Ru2Ge3 in Pbcn, absolute temperature 300 K
functional: ML-r²SCAN
isotopically pure lattice thermal conductivity: 2.99 W/(m K)

GaFeCaO4 in Imma, absolute temperature 300 K
functional: ML-r²SCAN+U
isotopically pure lattice thermal conductivity: 6.7 W/(m K)

ZnBe2SrTe4 in P42
functional: ML-r²SCAN+rVV10
mean lattice thermal conductivity with one isotope of each element at 300 K by the Boltzmann equation in r2SCAN: 1.98 W/(m K)

RhNbO4 in P1, at 300 K
functional: ML-r²SCAN
isotopically pure lattice thermal conductivity: 11.1 W/(m K)